Machine-learning estimates, not calculations

{"compound": "Im-3m V (100)/Im-3m W (110) interface", "method": "estimated r²SCAN+rVV10", "work of separation [J/m^2]": 5.12}
{"compound": "Ba (110) in contact with KCl (110)", "method": "estimated r²SCAN+rVV10", "remark": "this method failed a lab check: a work of adhesion's change between two substrates", "work of separation [J/m^2]": 0.41}
{"compound": "Pm-3m SrTl (110)/Fd-3m Mg2GeO4 (110) interface", "method": "estimated r²SCAN+rVV10", "remark": "this method failed a lab check: work of separation", "work of separation [J/m^2]": 2}
{"compound": "I41/amd Sn (101)/P63/mmc AuSn (0001) interface", "method": "estimated r²SCAN+rVV10", "work of separation [J/m^2]": 1.82}